Properties predicted by machine learning for known or invented materials:

ML-r2SCAN run on Zr6Si7GeC [#227] finished: formation energy per atom = -0.69 eV/atom
ML-HSE06 run on TiPdGe [#9] finished: formation energy per atom = -0.74 eV/atom
ML-r2SCAN run on Ca15Cr2CoIr8Au3 [C2/m] finished: formation energy per atom = -0.40 eV/atom
ML-HSE06+D3 run on InTeI [#160] finished: formation energy per atom = -0.48 eV/atom
ML-r2SCAN run on Y4Ni3Ga [#25] finished: formation energy per atom = -0.44 eV/atom
ML-r2SCAN run on Ta6CN [#163] finished: formation energy per atom = -0.58 eV/atom
ML-r²SCAN+rVV10 run on HoMn2Al2Ga6Ag8 [#79] finished: formation energy per atom = -0.13 eV/atom
ML-r²SCAN+rVV10 run on CsCu4Bi4 [C2/m] finished: formation energy per atom = -0.01 eV/atom
ML-r2SCAN run on Mg5RhRu2 [#55] finished: formation energy per atom = -0.12 eV/atom
ML-r²SCAN+rVV10 run on Ba4Zr3Se10 [#139] finished: formation energy per atom = -1.97 eV/atom
ML-r²SCAN+rVV10 run on Y6HfInTe2Rh [#123] finished: formation energy per atom = -0.84 eV/atom
ML-r2SCAN run on ZnHf(SO4)3 [R3c] finished: formation energy per atom = -1.89 eV/atom
ML-r²SCAN+rVV10 run on La4InBiTe2 [#10] finished: formation energy per atom = -1.40 eV/atom
ML-r2SCAN run on SrMg5Cu2 [Immm] finished: formation energy per atom = -0.04 eV/atom
ML-r²SCAN+rVV10 run on C16H6Cl2S4 [#14] finished: formation energy per atom = 0.10 eV/atom
ML-r2SCAN run on Ge3Ir3Pt [Pmn21] finished: formation energy per atom = -0.30 eV/atom
ML-r²SCAN+rVV10 run on K2NaI3 [#160] finished: formation energy per atom = -1.58 eV/atom
ML-r²SCAN+rVV10 run on Mn3TiS5 [#8] finished: formation energy per atom = -1.21 eV/atom
ML-r2SCAN run on Ca4La2In3Ga9Sn12 [#156] finished: formation energy per atom = -0.37 eV/atom
ML-r²SCAN+rVV10 run on CrB2MoSO12 [#11] finished: formation energy per atom = -1.93 eV/atom
ML-r²SCAN+rVV10 run on PH4F [P-43m] finished: formation energy per atom = -0.67 eV/atom
ML-r²SCAN+rVV10 run on MnMg4 [#127] finished: formation energy per atom = 0.07 eV/atom
ML-r2SCAN run on NaGd(SO4)2 [#11] finished: formation energy per atom = -2.22 eV/atom
ML-r2SCAN run on Nb2FeRu3 [#194] finished: formation energy per atom = -0.12 eV/atom
ML-r2SCAN run on Hf2Ti4Co3N3 [#160] finished: formation energy per atom = -1.10 eV/atom
ML-r²SCAN+rVV10 run on RbErHgBr6 [#149] finished: formation energy per atom = -1.54 eV/atom
ML-r2SCAN run on YRhBi [#189] finished: formation energy per atom = -0.81 eV/atom
ML-r2SCAN run on TaVGe2 [Cmmm] finished: formation energy per atom = -0.28 eV/atom
ML-LDA run on Nb9W3C3N [#44] finished: formation energy per atom = -0.48 eV/atom
ML-r²SCAN+U run on SrNi3Mn8O16 [#31] finished: formation energy per atom = -1.96 eV/atom
ML-r²SCAN+rVV10 run on C12H12F3 [#2] finished: formation energy per atom = -0.28 eV/atom
ML-r2SCAN run on Ca(AsF6)F [P-1] finished: formation energy per atom = -2.97 eV/atom